# Neural-network predictions for known or invented materials (not first-principles results)

With ML-r2SCAN, we obtain for the VAg3O4(0001) surface in R-3, No. 148 a surface energy σ of 0.43 J m-2.